B1 Ca1 Co2 Si1 (I4mm) | ML-DFT (PBEsol) | predicted energy band gap 0.0 eV
ScMnSi (P4/nmm), (100) surface | ML-r2SCAN meta-GGA | WF 3.9 eV
Ge1 S2 Tl1 (10-1) (P21/c) | ML-r2SCAN meta-GGA | surface formation energy 0.1 J/m^2
β-Al1.5In0.25Ga0.25O3/β-Al1.25Ga0.75O3 on β-AlGaO3(001) | an ML model of a dielectric-dependent hybrid+SOC (remark: this method failed a lab check) | conduction band offset (β-Al1.25Ga0.75O3 relative to β-Al1.5In0.25Ga0.25O3) 0.3 eV
P42/mnm MoO2(100) on Cmce KO(010), fit 2 | ML-r2SCAN+rVV10 with HSE06 band edges (remark: this method failed a lab check) | n-type Schottky barrier 3.4 eV
film of tetragonal TiGa3(101) on rhombohedral KTbS2(10-14), fit 3 | ML-r2SCAN+rVV10 (remark: this method failed a lab check) | work per unit area to separate the interface into two free surfaces 0.9 J/m^2
Be1 I1 Pd4 (I4/mmm) | ML-DFT (PBEsol) | electron-phonon resistivity at 300 K 31 μΩ-cm
amorphous Si0.76Ge0.16Al0.08O1.96 | ML-r2SCAN meta-GGA (remark: a learned potential made the glass) | static k value 4.2
Co5 Fe12 P1 (111) (Immm) | an ML model of the study of adsorption in HSE06+D4 (starting from r2SCAN's structures) | HSE06+D4 adsorption energy of hydrogen -0.9 eV
Co6 Mg1 Mn6 O24 (11-1) (P21/c) | ML-r2SCAN meta-GGA | ionization potential 6.5 eV
AuCu electrode on a-SiO2 | ML-r2SCAN meta-GGA (remark: a learned potential made the glass; this method failed a lab check) | metal gate effective work function 4.5 eV
Rh1 Ta1 Zr2 (001) (P4/mmm) | ML-r2SCAN meta-GGA | surface formation energy 1.9 J/m^2
ErH2/GaN(000-1) | ML-r2SCAN with HSE06 band edges (remark: this method failed a lab check; 4f levels left out) | n-type Schottky barrier 0.3 eV
Pd13Pt3 (Amm2), (111) surface | ML-r2SCAN meta-GGA | surface formation energy 1.7 J/m^2
KNbO3/Ag0.5Na0.5TaO3 heterojunction (substrate: SrTiO3(001)) | an ML model of a dielectric-dependent hybrid+SOC (remark: this method failed a lab check) | conduction band offset (Na0.5Ag0.5TaO3 relative to KNbO3) 1.0 eV
InP/Ga0.0625In0.9375P heterojunction (substrate: InP(110)) | ML-HSE06+SOC (remark: this method failed a lab check) | valence band offset (InP relative to In0.9375Ga0.0625P) 0.0 eV
orthorhombic Bi2S3(100)/rhombohedral NaNO3(10-11) heterojunction | ML-r2SCAN+rVV10 with HSE06 band edges | valence band offset (Bi2S3 relative to NaNO3) 1.8 eV
P63/mmc Zr2InN(0001) on F-43m ErTmZr(110) | ML-r2SCAN+rVV10 with HSE06 band edges (remark: this method failed a lab check; 4f levels left out) | n-type Schottky barrier 0.3 eV
amorphous TiSiOxNy (Ti:Si = 51:49, O:N = 73:27) | ML-r2SCAN meta-GGA (remark: a learned potential made the glass) | formation energy -2.4 eV/atom
As2 Hf3 Ru3 Si2 Sn3 (P-62m) | ML-r2SCAN meta-GGA | predicted energy band gap 0.0 eV
ordered In0.5Ga0.5Sb (010) (Pmc21) | ML-r2SCAN+rVV10 | ionization potential 4.6 eV
Ge1 Pd1 S3 (C2/m), N atom occupying a S lattice site | ML-HSE06 hybrid DFT (remark: further charges may be stable) | charge-state transition level (0/-) referenced to the VBM 1.1 eV
Co1 Fe1 Ge1 Si1 (I4/m) | ML-r2SCAN meta-GGA | plasma frequency 3.1 eV
Al1 La1 Nb4 (001) (P4/mcc) | ML-r2SCAN meta-GGA | WF 3.3 eV
Al1 Ni2 Se3 (Cc), neutral Se vacancy, in the selenium-rich limit | ML-r2SCAN meta-GGA | E_f 2.8 eV
β-Ga0.75Al1.25O3/β-Ga1.5Al0.5O3 heterojunction (substrate: β-Ga2O3(−201)) | an ML model of a dielectric-dependent hybrid+SOC (remark: this method failed a lab check) | valence band offset (β-Al1.25Ga0.75O3 relative to β-Al0.5Ga1.5O3) -0.2 eV
film of orthorhombic SrHfO3(010) on cubic PtSn2(111) | ML-r2SCAN+rVV10 (remark: this method failed a lab check) | work per unit area to separate the interface into two free surfaces 0.9 J/m^2
Cu2 Zn3 (051) (Fdd2) | ML-r2SCAN+rVV10 | surface formation energy 1.5 J/m^2
As1 K1 O3 (2-1-13) (R-3) | ML-r2SCAN meta-GGA | surface formation energy 0.4 J/m^2
solid solution of chromium in platinum at a temperature of 500 K | ML-r2SCAN meta-GGA | grain-boundary segregation free energy ΔG_seg 0.1 eV
Sr2La4As3N2 (I4/mmm) | ML-r2SCAN+rVV10 | predicted energy band gap 0.0 eV
Ag1 Mo1 Pd4 (110) (Pmmm) | ML-r2SCAN meta-GGA | WF 4.9 eV